These calculated values have been blurred a little, so none is exact

When a single H interstitial adjacent to Sc substituting for Hf in m-HfO2 is calculated with approximate HSE06, the fixed-charge binding energy for Sc_Hf(-1) + H_i(+1) → Sc_Hf–H_i(0) is -0.12 eV.
We ran approximate HSE06 on the 1NN complex of the O interstitial with Ga at a site normally held by Al in corundum (Al2O3) and found that its binding energy (attraction positive) for Ga_Al(0) + O_i(+1) → Ga_Al–O_i(+1) is 0.31 eV.
When Mg on Si's site next to interstitial F in 4H-SiC is calculated with approximate HSE06, the binding energy associated with Mg_Si(-1) + F_i(+1) → Mg_Si–F_i(0) is 2.4 eV.
When the Al_Si-Zr_Si complex in α-quartz SiO2 (space group P3221) is calculated with approximate HSE06, the binding energy (positive if they attract) (Fermi level at the conduction band's bottom) is -0.08 eV.
We ran approximate HSE06 on the Mo interstitial [+4] in Ga2O3 (β-phase, unpaired electrons: 2) (remark: r2SCAN's barrier changed by +0.31 eV from the smaller supercell to the larger, so it may not be converged in the cell's size; In r2SCAN a form with the displaced host atom further from the guest, or the host further rearranged, lies up to 0.3 eV below the lowest compact form) and found that its rate-limiting migration barrier (along [0 0 1]) is 1.51 eV.
When a single S atom replacing N paired with Li substituting for Al at nearest-neighbour distance in wurtzite AlN is calculated with approximate HSE06, the depth of the +1/0 level below the CBM is 4.69 eV.
We ran approximate r2SCAN on Br atom at an interstitial site [+1] in YOF (rhombohedral) and found that its diffusion barrier (in all three dimensions) is 1.67 eV.
When Zn substituting Ti and migrating via a Ti vacancy in TiC (rock-salt) is calculated with approximate r2SCAN (remark: The search reached its limit of time before it had tried every likely hop, so a lower path is likelier than usual; The C atoms round a vacancy of Ti can bond to each other in many ways, of which a search meets only some), the rate-limiting migration barrier (in all three dimensions) is 5.22 eV.
When Al on Y's site next to Zr on Y's site in bixbyite Y2O3 is calculated with approximate HSE06, the position of the 0/-1 level above the VBM is 5.35 eV.
We ran approximate HSE06 on the 1NN complex of an extra O atom between lattice sites with interstitial O in Hf0.5Zr0.5O2 in hafnia's polar orthorhombic form, with Hf and Zr in alternate (001) planes (remark: the host may rearrange around O_i–O_i(+4); O_i–O_i(+4) may not be converged; the host may rearrange around O_i(+2)) and found that its fixed-charge binding energy (q = +4) is 0.55 eV.
When migration of interstitial hafnium in CaF2 (space group Fm-3m) (fluorite-type, charge +2, unpaired electrons: 2) is calculated with approximate r2SCAN, the migration barrier (in all three dimensions) is 2.79 eV.
When the As_N-Ga_i complex in alpha-GaN is calculated with approximate HSE06, the ε(+3/+1) referenced to the valence band edge is 1.83 eV.